Crystal, Symmetry, Case, Theory, Result
orthorhombic CsPbBr3(010) on an orthorhombic MgTi2O5(001) substrate, -, -, ML-r²SCAN+rVV10 with HSE06 band edges, VBO (CsPbBr3 relative to MgTi2O5) 2.2 eV
NaCaLa6Ni4, "P4/mmm, No. 123", (110) face, ML-DFT (PBEsol), E_vac − EF 2.7 eV
YTaC2, R-3m, -, ML-DFT (r2SCAN), plasma energy ħω_p 3.2 eV
Y2RhSbO7, "Imma, No. 74", -, ML-DFT (r2SCAN), "average lattice thermal conductivity κL at 300 K without isotope scattering (Boltzmann transport equation, r2SCAN) 7 W/mK"